Approximate values: calculated results with some random noise added.

For reference, the approximate r²SCAN 3D migration barrier for C migration by the interstitial mechanism in Cu (Fm-3m, fcc) is 0.83 eV.
For the 3D migration barrier of vacancy-assisted diffusion of substitutional As on Te sites in zinc-blende CdTe (F-43m, +1 charge state), approximate HSE yields about 1.93 eV.
The value we adopt for the approximate HSE migration energy along [0 1 0] of W migration by the interstitial mechanism in InGaZnO4 (P2/m, ordered crystalline, charge +6) (remark: In r2SCAN a form with the displaced host atom further from the guest, or the host further rearranged, lies up to 2.0 eV below the lowest compact form) is 2.06 eV.
For Ar migration by the interstitial mechanism in ZrO2 (P21/c, monoclinic, charge 0), approximate HSE gives the energy barrier for migration within the (1 0 0) plane as about 2.47 eV.
Approximate r²SCAN | Mg hopping between interstitial positions in zinc-blende InP (F-43m, +2 charge state) | 3D migration barrier | about 1.06 eV
In the case of Ti hopping between interstitial positions in 4H-SiC (P6_3mc, +2 charge state, unpaired electrons: 2), the energy barrier for migration within the (0 0 1) plane from approximate HSE is 2.96 eV.
The energy barrier for migration within the (0 0 1) plane for H hopping between interstitial positions in tetragonal SnO (P4/nmm, +1 charge state), according to approximate r²SCAN, is about 0.65 eV.
The approximate r²SCAN 3D migration barrier for O hopping between interstitial positions in diamond-cubic C (Fd-3m, neutral) is about 3.13 eV.
The approximate r²SCAN value of the 3D migration barrier for Ru migration by the interstitial mechanism in InP (F-43m, zinc-blende, charge +1, unpaired electrons: 3) (remark: The search reached its limit of time before it had tried every likely hop, so a lower path is likelier than usual) is about 0.00 eV.
Property: migration energy along [0 0 1]; system: Hf migration by the interstitial mechanism in SnO2 (P42/mnm, rutile, charge +4); approximate r²SCAN value: 1.2 eV.
For Ru hopping between interstitial positions in tetragonal SrTiO3 (I4/mcm, +4 charge state, unpaired electrons: 2) (remark: The search reached its limit of time before it had tried every likely hop, so a lower path is likelier than usual; The test that the top is a first-order saddle didn't settle), approximate r²SCAN gives the 3D migration barrier as 0.20 eV.
Applied to S hopping between interstitial positions in wurtzite AlN (P6_3mc, neutral), approximate HSE gives the 3D migration barrier as about 1.28 eV.
For vanadium hopping between interstitial positions in zinc-blende AlAs (F-43m, +2 charge state, unpaired electrons: 3), the approximate r²SCAN 3D migration barrier is 1.6 eV.
The approximate HSE prediction for the migration energy along [0 0 1] of Ta migration by the interstitial mechanism in HfSiO4 (I41/amd, zircon-type, charge +2, unpaired electrons: 1) is 0.7 eV.
Using approximate r²SCAN, we find that the 3D migration barrier for N migration by the vacancy mechanism in ZnSe (F-43m, zinc-blende, on Se's site, paired with a vacancy of Se, charge +1) is about 2.3 eV.
The short answer is that the approximate r²SCAN 3D migration barrier for vacancy-assisted diffusion of substitutional B on Ga sites in zinc-blende GaSb (F-43m, -3 charge state) is 2.5 eV.
Checked the approximate r²SCAN 3D migration barrier for vanadium hopping between interstitial positions in zinc-blende AlAs (F-43m, +2 charge state, unpaired electrons: 3) and got 2.13 eV.
Note that the approximate HSE 3D migration barrier for Mn hopping between interstitial positions in anatase TiO2 (I4_1/amd, +3 charge state, unpaired electrons: 4) is about 0.6 eV.
